Neural-network predictions for possibly hypothetical materials (not simulated directly).

Calculations on the Fe (110)/MgAl2O4 (001) interface with ML-r²SCAN+rVV10 (remark: this method failed a lab check) yield a work of separation of 1.00 J/m².
With ML-r²SCAN+rVV10, we obtain for a KHgScTe3(010) slab [Cmcm, No. 63] an ionization energy of 3.09 eV.